| Crystal | Method | Remark | Result |
|---|---|---|---|
| amorphous tin zinc titanium oxide (Zn/(Sn+Zn+Ti) = 0.23, Ti/(Sn+Zn+Ti) = 0.23) | ML-r2SCAN+rVV10 | a learned potential made the glass | formation energy -2.1 eV/atom |
| CuZn (110) on a B-ended aluminium diboride-structured YB₂ (0001) substrate | ML-r2SCAN+rVV10 | this method failed a lab check | work of separation 3.9 J/m² |